Properties predicted by machine learning for known or invented materials

B in Ru at 600 K / ML-r2SCAN meta-GGA / free energy of segregation to grain boundaries: -1.66 eV
Ru solute in hcp Co at 650 K / ML-r2SCAN meta-GGA / free energy of segregation to grain boundaries: -0.20 eV
I in Al at 700 K / ML-r2SCAN meta-GGA / free energy of segregation to grain boundaries: -1.77 eV
Pt(V) alloy at 650 K / ML-r2SCAN meta-GGA / free energy of segregation to grain boundaries: 0.01 eV
Au(Ir) alloy at 600 K / ML-r2SCAN meta-GGA / free energy of segregation to grain boundaries: -0.06 eV
Ag(Bi) alloy at 650 K / ML-r2SCAN meta-GGA / free energy of segregation to grain boundaries: -0.32 eV
Ti in Cu at 800 K / ML-r2SCAN meta-GGA / free energy of segregation to grain boundaries: -0.42 eV
Pt(K) alloy at 750 K / ML-r2SCAN meta-GGA / free energy of segregation to grain boundaries: -1.26 eV
Cu(Se) alloy at 500 K / ML-r2SCAN meta-GGA / free energy of segregation to grain boundaries: -0.83 eV
La in Ti at 650 K / ML-r2SCAN meta-GGA / free energy of segregation to grain boundaries: -0.43 eV
Al(La) alloy at 550 K / ML-r2SCAN meta-GGA / free energy of segregation to grain boundaries: -1.81 eV
Ni(Ge) alloy at 400 K / ML-r2SCAN meta-GGA / free energy of segregation to grain boundaries: -0.39 eV
Ni(In) alloy at 450 K / ML-r2SCAN meta-GGA / free energy of segregation to grain boundaries: -0.74 eV
Co(O) alloy at 600 K / ML-r2SCAN meta-GGA / free energy of segregation to grain boundaries: -1.03 eV
Au(Mn) alloy at 550 K / ML-r2SCAN meta-GGA / free energy of segregation to grain boundaries: -0.05 eV
Ge in hcp Co at 800 K / ML-r2SCAN meta-GGA / free energy of segregation to grain boundaries: -0.28 eV
Ba in Ru at 550 K / ML-r2SCAN meta-GGA / free energy of segregation to grain boundaries: -1.93 eV
Co in hcp Co at 500 K / ML-r2SCAN meta-GGA / free energy of segregation to grain boundaries: -0.10 eV
Ru(Zn) alloy at 500 K / ML-r2SCAN meta-GGA / free energy of segregation to grain boundaries: -0.47 eV
Al(Be) alloy at 650 K / ML-r2SCAN meta-GGA / free energy of segregation to grain boundaries: -0.37 eV
Ru(H) alloy at 700 K / ML-r2SCAN meta-GGA / free energy of segregation to grain boundaries: -0.49 eV
Rh in Co at 650 K / ML-r2SCAN meta-GGA / free energy of segregation to grain boundaries: -0.23 eV
Cu(Cr) alloy at 900 K / ML-r2SCAN meta-GGA / free energy of segregation to grain boundaries: -0.30 eV
Cr in Ir at 700 K / ML-r2SCAN meta-GGA / free energy of segregation to grain boundaries: -0.11 eV